Properties predicted by machine learning for real and hypothetical materials.

According to ML-r2SCAN+rVV10, Mg₂In₂Se₃S₂ (P-3m1) has a bulk modulus B0 of 37.5 GPa.
At the ML-r2SCAN level, ScY₂Ir₂ (I4/mmm) shows a bulk modulus B0 of 103 GPa.
At the ML-r2SCAN+rVV10 level, CrTi4Te8 (C2/m) shows a bulk modulus B0 of 43.3 GPa.
According to ML-r2SCAN+rVV10, Ba₂AuZn (R3m) has a bulk modulus B0 of 17.3 GPa.